Estimates for ideal, clean interfaces

surrogate r2SCAN+rVV10 gives a CuPd(110) coating on V-terminated V2AlC(0001) (remark: this method has passed no lab check, and failed one on pairs that react) a work of separation (WoS) of 4.7 J/m2.